| Formula | Space group | Theory | Estimated band gap [eV] |
|---|---|---|---|
| TiTeO5 | P-1 | ML-G0W0 with spin-orbit coupling | 4.0 |
| MnNbO6Te | P-31c, no. 163 | ML-HSE06 | 2.7 |
| AgGeLiS3 | Cc, no. 9 | ML-HSE06 | 2.7 |
| BrF5GaSn | P1, no. 1 | ML-HSE06 | 3.1 |
| BaCa2F7 | C2/m, no. 12 | ML-HSE06 | 2.3 |
| CoCu3Se4 | C2 | ML-HSE06 | 0.0 |
| B3O6Y | P6_3/mmc, no. 194 | an ML model of an optimally tuned hybrid with spin-orbit coupling | 8.3 |
| Br7SeY3 | Cm, no. 8 | ML-HSE06 | 4.2 |
| TeAg2Se | Cmcm | ML-HSE06 | 0.0 |
| Na6O2Se | C2/m, no. 12 | ML-HSE06 | 2.5 |
| La2B3S6O2 | P21/c | ML-HSE06 | 2.7 |
| LiMgPaS4 | Imma, no. 74 | ML-HSE06 | 2.8 |
| Ge4K2MnS2Se6 | P2_1/c, no. 14 | ML-HSE06 | 2.4 |
| BaO6Sn2W | R-3, no. 148 | ML-HSE06 | 2.3 |
| BeO4S | I-4, no. 82 | ML-DD-r2SCANH | 11.3 |
| In2Ga2AsP3 | I-4 | ML-HSE06 | 1.6 |
| O8Si3Sr2 | P2_1/c, no. 14 | ML-HSE06 | 6.2 |
| TiGeTe | Immm | ML-HSE06 | 0.0 |
| FLiOSr | Pnma, no. 62 | ML-HSE06 | 5.5 |
| LaNbVO | P4/nmm | ML-HSE06 | 0.0 |
| C9H13N5O3 | P-1 | ML-HSE06 | 4.1 |
| AgNaS2Sr | P3m1, no. 156 | ML-HSE06 | 2.3 |
| AcMg2NbN4 | Pmn21 | ML-HSE06 with spin-orbit coupling | 3.3 |
| HfSiTe3 | P-31m, no. 162 | ML-HSE06+D3 | 0.5 |